LaMgRhGe2 (I-4m2) was studied in ML-r2SCAN, where its plasma energy equals 3.47 eV. BiRh3 (Cmmm) was studied in ML-r2SCAN, where its plasma energy equals 4.72 eV. Within ML-r2SCAN, PdBi2Zn (Pmmn) is found to have a plasma energy of 5.31 eV. NbNi (R-3m) was studied in ML-r2SCAN, where its plasma energy equals 2.14 eV. ordered Ag2Te0.5S0.5 (C2/c) was studied in ML-r2SCAN, from the Fermi surface, where its directionally averaged Drude plasma energy equals 0.71 eV. Within ML-r2SCAN, ZrLa12Ir6 (Im-3) is found to have a plasma energy of 1.93 eV. Within ML-r2SCAN, Ca2La2In (Immm) is found to have a plasma energy of 2.37 eV. Y2Rh6SiB (Fm-3m) was studied in ML-r2SCAN, where its plasma energy equals 3.43 eV. PtRhGa (Pnma) was studied in ML-r2SCAN, where its plasma energy equals 3.48 eV. Within ML-r2SCAN, Al2Sn5Au5S16 (C222) is found to have a plasma energy of 1.39 eV. Within ML-r2SCAN, Cr3Al4 (I4/mmm) is found to have a plasma energy of 2.47 eV. YSr2 (Pnma) was studied in ML-r2SCAN+rVV10, where its plasma energy equals 1.43 eV.